Calculated results with some random noise added

Task: estimate the approximate HSE result for the Y–Ca complex (Y_Hf–Ca_Hf) in monoclinic HfO₂ (space group No. 14) (remark: the host may rearrange around Ca_Hf–Y_Hf(-1); the host may rearrange around Ca_Hf(0)).
Answer: Eb ((Ca_Hf–Y_Hf)⁻ formed from Ca_Hf⁰ + Y_Hf⁻, > 0 is attractive) 0.52 eV